Rough figures, taken from calculations and perturbed at random

zinc-blende gallium monoarsenide in F-43m, sulfur on the arsenic site paired with an arsenic antisite on the gallium site; approximate DFT-HSE06 (remark: at or just beyond a band edge in HSE06); charge-state transition level (+/-) under the CBM: 0.06 eV
monoclinic HfO2 in P21/c, In on Hf's site next to Sr on Hf's site; approximate DFT-HSE06 (remark: the host may rearrange around In_Hf–Sr_Hf(-1)); charge-state transition level (-/3-) under the CBM: 4.33 eV
baddeleyite (zirconium oxide), niobium on the zirconium site paired with fluorine on the oxygen site; approximate DFT-HSE06; charge-state transition level (2+/+) under the CBM: 2.02 eV
zinc-blende Si0.5Ge0.5, hydrogen interstitial defect paired with a silicon vacancy, ordered mixed crystal; approximate DFT-HSE06; charge-state transition level (2-/3-) under the CBM: -0.04 eV